| formula | space group | theory | predicted energy gap [eV] |
|---|---|---|---|
| Ga₃ScAu₄ | I-42m | ML-DFT-r2SCAN | 0.00 |
| Ir₂Cr₇Te₂ | Imm2 | ML-DFT-r2SCAN | 0.00 |